Values estimated by a neural network

orthorhombic Cu2Cd2O5 (copper cadmium oxide) (Pna21) by ML-r2SCAN -> D_calc 6.55 g/cc
triclinic La4Pd3S (lanthanum palladium sulfide) (P1) by ML-r2SCAN+rVV10 -> D_calc 7.28 g/cc